crystal  functional  remark  zero-frequency dielectric constant
glassy Al<sub>0.66</sub>Ge<sub>0.34</sub>O<sub>1.67</sub>  ML-DFT (r2SCAN)  a learned potential made the glass  8.8
glassy Si<sub>0.51</sub>La<sub>0.34</sub>Ta<sub>0.15</sub>O<sub>1.9</sub>  ML-DFT (r2SCAN)  a learned potential made the glass  12.0
glassy Nb<sub>0.65</sub>Mg<sub>0.35</sub>O<sub>1.98</sub>  ML-DFT (r2SCAN)  a learned potential made the glass  19.2
glassy Si-N (33 at.% N, balance Si, 2.685 g/cm3)  ML-DFT (r2SCAN)  a learned potential made the glass  14.2
glassy Ti<sub>0.66</sub>Sr<sub>0.34</sub>O<sub>1.66</sub>  ML-DFT (r2SCAN)  a learned potential made the glass  20.3
glassy La<sub>0.37</sub>Pb<sub>0.36</sub>Ta<sub>0.22</sub>Al<sub>0.05</sub>O<sub>1.54</sub>  ML-DFT (r2SCAN)  a learned potential made the glass  21.8
glassy Sb<sub>0.52</sub>S<sub>0.29</sub>Te<sub>0.19</sub>  ML-DFT (r2SCAN)  a learned potential made the glass  35.4
glassy Ta<sub>0.85</sub>Zr<sub>0.15</sub>O<sub>2.43</sub>  ML-DFT (r2SCAN)  a learned potential made the glass  19.6
amorphous Sn74Ge26 oxide  ML-DFT (r2SCAN)  a learned potential made the glass  13.2
amorphous La48Si42Zr10 oxynitride with 37% N  ML-DFT (r2SCAN)  a learned potential made the glass  19.1
amorphous Sn61Se39  ML-DFT (r2SCAN)  a learned potential made the glass  34.1
amorphous Ti36Nb36K28 oxide  ML-DFT (r2SCAN)  a learned potential made the glass  19.1
glassy Si<sub>0.36</sub>Se<sub>0.25</sub>Te<sub>0.22</sub>Ga<sub>0.17</sub>  ML-DFT (r2SCAN)  a learned potential made the glass  11.6
glassy La<sub>0.82</sub>Ta<sub>0.18</sub>O<sub>1.68</sub>  ML-DFT (r2SCAN)  a learned potential made the glass  25.4
amorphous Si30As22Te39S9  ML-DFT (r2SCAN)  a learned potential made the glass  11.1
glassy InZnSnO<sub>x</sub> (In:Zn:Sn = 40:31:29)  ML-DFT (r2SCAN)  a learned potential made the glass  15.3